Neural-network predictions for real and hypothetical materials (not calculations).

Calculations on a native boron interstitial in KNa2BS3 (space group Pmmn, no. 59) with ML-DD-RSH-CAM (remark: further charges may be stable) yield a transition level above valence band (+1/0) of 2.76 eV. Calculations on a nitrogen substitutional on carbon in α-magnesium sesquicarbide with ML-DFT-HSE06 (remark: further charges may be stable) yield a transition level above valence band (+1/0) of 2.01 eV. With ML-r2SCAN with HSE06 band edges, we obtain for antisite zinc on the copper sublattice in CuZn2BiS4 (space group I-42m, no. 121) (remark: further charges may be stable) a transition level above valence band (+1/0) of 1.51 eV. Calculations on antisite tellurium on the antimony sublattice in FrMgSbTe3 (space group Fmmm, no. 69) with ML-r2SCAN+rVV10 with HSE06 band edges (remark: further charges may be stable) yield a transition level above valence band (+1/0) of 0.53 eV. Calculations on a nitrogen substitutional on oxygen in WO2F2 (tungsten difluoride dioxide) (space group Pmc21, no. 26) with ML-DFT-HSE06 (remark: further charges may be stable) yield a transition level above valence band (+1/0) of 1.16 eV. Calculations on a nitrogen substitutional on oxygen in double perovskite LiLa2ReO6 with ML-DD-RSH-CAM (remark: further charges may be stable) yield a transition level above valence band (+1/0) of 0.99 eV. With ML-r2SCAN+rVV10 with HSE06 band edges, we obtain for antisite phosphorus on the indium sublattice in In7GaP8 (space group Cmc21, no. 36) (remark: further charges may be stable) a transition level above valence band (+1/0) of 1.08 eV. Calculations on an aluminum substitutional on zinc in CdZnSe2 (space group I-42d, no. 122) with ML-r2SCAN+rVV10 with HSE06 band edges (remark: further charges may be stable) yield a transition level above valence band (+1/0) of 1.88 eV.